Crystal  Space group  System  Method  Work function [eV]
orthorhombic CaSr4Si2  Pbam, #55  (1 1 0) slab  ML-r2SCAN  2.35